Machine-learning estimates, not calculations

monoclinic HfO2, complex formed by interstitial K and Hf-site Nb by ML-hybrid DFT (HSE06) -> binding energy (positive if they attract) (Nb_Hf(-1) + K_i(0) → Nb_Hf–K_i(-1)) 0.44 eV